Estimated by a model fitted to DFT

{"compound": "orthorhombic Si2N2O", "space_group": "Cmc2_1", "system": "selenium on the nitrogen site adjacent to boron on the silicon site", "method": "ML-HSE06", "remark": "shallow levels aren't counted", "E(0/-2) - E_VBM [eV]": 5.91}
{"compound": "cubic C", "space_group": "Fd-3m", "system": "interstitial nitrogen adjacent to a substitutional magnesium dopant", "method": "estimated HSE06", "remark": "shallow levels aren't counted", "E(+2/+1) - E_VBM [eV]": 0.49}
{"compound": "2H-MoS2", "system": "interstitial oxygen adjacent to interstitial copper", "method": "estimated HSE06", "binding energy Eb for (Cu_i–O_i)[-1] formed from Cu_i[-1] + O_i[0] (> 0 is attractive) [eV]": 0.14}
{"compound": "monoclinic HfO2", "space_group": "P2_1/c", "system": "vacant hafnium site adjacent to barium on the hafnium site", "method": "ML-estimated HSE06", "remark": "shallow levels aren't counted", "E(-2/-4) - E_VBM [eV]": 2.4}
{"compound": "α-quartz GeO2", "space_group": "P3_121", "system": "interstitial lithium adjacent to sulfur on the oxygen site", "method": "ML-HSE06", "binding energy Eb for (S_O–Li_i)[+2] formed from S_O[+1] + Li_i[+1] (> 0 is attractive) [eV]": -0.57}
{"compound": "alpha-Al2O3", "system": "native oxygen interstitial adjacent to interstitial fluorine", "method": "ML-HSE06", "remark": "shallow levels aren't counted", "acceptor ionization energy (0/-1) [eV]": 2.07}
{"compound": "zincite (ZnO)", "system": "interstitial carbon adjacent to selenium on the oxygen site", "method": "surrogate HSE06", "binding energy Eb for (Se_O–C_i)[+1] formed from Se_O[0] + C_i[+1] (> 0 is attractive) [eV]": 0.1}
{"compound": "bixbyite In2O3", "space_group": "Ia-3", "system": "Be on In's site next to Be on In's site", "method": "ML-HSE06", "binding energy Eb for neutral pair from neutral constituents (> 0 is attractive) [eV]": 0.96}
{"compound": "2H-WS2", "system": "yttrium on the tungsten site adjacent to nitrogen on the sulfur site", "method": "ML-estimated HSE06", "binding energy Eb for (N_S–Y_W)[0] formed from N_S[0] + Y_W[0] (> 0 is attractive) [eV]": 0.78}
{"compound": "zircon-type HfSiO4", "system": "rhenium on the hafnium site adjacent to boron on the silicon site", "method": "estimated HSE06", "remark": "shallow levels aren't counted", "E(-3/-4) - E_VBM [eV]": 6.85}
{"compound": "wurtzite AlN", "system": "interstitial chlorine adjacent to silicon on the aluminum site", "method": "ML-HSE06", "binding energy Eb for (Si_Al–Cl_i)[+1] formed from Si_Al[+1] + Cl_i[0] (> 0 is attractive) [eV]": 0.29}
{"compound": "monoclinic ZrO2", "space_group": "P2_1/c", "system": "manganese on the zirconium site adjacent to indium on the zirconium site", "method": "ML-HSE06", "binding energy Eb for (In_Zr–Mn_Zr)[-2] formed from In_Zr[-1] + Mn_Zr[-1] (> 0 is attractive) [eV]": -0.06}
{"compound": "zinc-blende CdTe", "system": "interstitial boron diffusion, -1 charge state", "method": "ML-r²SCAN", "migration barrier [eV]": 0.77}
{"compound": "quartz (SiO2)", "space_group": "P3_221", "system": "potassium on the silicon site adjacent to arsenic on the silicon site", "method": "ML-predicted HSE06", "remark": "shallow levels aren't counted", "E(+1/0) - E_VBM [eV]": 1.22}
{"compound": "ZrSiO4", "space_group": "I41/amd", "system": "B on Zr's site next to interstitial C", "method": "ML-predicted HSE06", "binding energy Eb for (B_Zr–C_i)[0] formed from B_Zr[-1] + C_i[+1] (> 0 is attractive) [eV]": 3.16}
{"compound": "BN", "space_group": "F-43m", "system": "Li on B's site next to Lu on B's site", "method": "ML-predicted HSE06", "remark": "shallow levels aren't counted", "acceptor ionization energy (0/-1) [eV]": 1.69}
{"compound": "wurtzite GaN", "system": "interstitial carbon adjacent to antisite gallium on the nitrogen sublattice", "method": "estimated HSE06", "remark": "shallow levels aren't counted", "E(+2/+1) - E_VBM [eV]": 1.57}
{"compound": "3C-GaP", "system": "fluorine on the phosphorus site adjacent to arsenic on the gallium site", "method": "ML-predicted HSE06", "binding energy Eb for Fermi energy at mid-gap (> 0 is attractive) [eV]": 1.68}
{"compound": "diamond-cubic Ge", "system": "interstitial lithium adjacent to interstitial lithium", "method": "ML-HSE06", "binding energy Eb for (Li_i–Li_i)[+2] formed from Li_i[+1] + Li_i[+1] (> 0 is attractive) [eV]": -0.24}
{"compound": "hexagonal La2O3", "space_group": "P-3m1", "system": "vacancy of O next to interstitial Ni", "method": "ML-estimated HSE06", "remark": "shallow levels aren't counted", "E(+3/+2) - E_VBM [eV]": 2.35}
{"compound": "tetragonal SrTiO3", "system": "tellurium on the oxygen site adjacent to aluminum on the titanium site", "method": "ML-HSE06", "binding energy Eb for (Al_Ti–Te_O)[+6] formed from Al_Ti[0] + Te_O[+6] (> 0 is attractive) [eV]": 1.31}
{"compound": "cuprite Cu2O", "system": "interstitial chlorine adjacent to phosphorus on the oxygen site", "method": "surrogate HSE06", "remark": "shallow levels aren't counted", "E(+1/0) - E_VBM [eV]": 0.43}
{"compound": "wurtzite BeO", "space_group": "P6_3mc", "system": "interstitial chromium adjacent to a vacant oxygen site", "method": "ML-predicted HSE06", "remark": "shallow levels aren't counted", "E_CBM - E(+4/+3) [eV]": 7.66}
{"compound": "4H-SiC", "space_group": "P63mc", "system": "As on C's site next to interstitial Mn", "method": "estimated HSE06", "binding energy Eb for neutral pair from neutral constituents (> 0 is attractive) [eV]": 0.64}
{"compound": "beta-Ga2O3", "system": "sodium on the gallium site adjacent to fluorine on the oxygen site", "method": "ML-HSE06", "remark": "shallow levels aren't counted", "E(+2/+1) - E_VBM [eV]": 0.18}
{"compound": "zinc-blende AlAs", "space_group": "F-43m", "system": "niobium on the aluminum site adjacent to carbon on the arsenic site", "method": "estimated HSE06", "remark": "shallow levels aren't counted", "donor ionization energy (+1/0) [eV]": 1.11}
{"compound": "rutile SnO2", "space_group": "P42/mnm", "system": "Mn on Sn's site next to interstitial Mn", "method": "surrogate HSE06", "binding energy Eb for (Mn_Sn–Mn_i)[+3] formed from Mn_Sn[0] + Mn_i[+3] (> 0 is attractive) [eV]": 1.12}
{"compound": "cubic Sc2O3", "space_group": "Ia-3", "system": "interstitial chlorine adjacent to arsenic on the oxygen site", "method": "estimated HSE06", "remark": "shallow levels aren't counted", "acceptor ionization energy (0/-1) [eV]": 3.68}
{"compound": "ZB GaAs", "system": "vacant gallium site adjacent to phosphorus on the arsenic site", "method": "surrogate HSE06", "remark": "shallow levels aren't counted", "E(-1/-2) - E_VBM [eV]": 0.55}
{"compound": "2H-WSe2", "space_group": "P6_3/mmc", "system": "zirconium on the tungsten site adjacent to tin on the tungsten site", "method": "estimated HSE06", "binding energy Eb for (Sn_W–Zr_W)[-1] formed from Sn_W[0] + Zr_W[-1] (> 0 is attractive) [eV]": 0.15}
{"compound": "zinc-blende ZnSe", "space_group": "F-43m", "system": "Si on Zn's site next to Si on Zn's site", "method": "surrogate HSE06", "binding energy Eb for Fermi energy at mid-gap (> 0 is attractive) [eV]": -1.09}
{"compound": "zinc-blende ZnS", "space_group": "F-43m", "system": "interstitial chromium adjacent to beryllium on the zinc site", "method": "ML-HSE06", "binding energy Eb for (Be_Zn–Cr_i)[+1] formed from Be_Zn[0] + Cr_i[+1] (> 0 is attractive) [eV]": 0.38}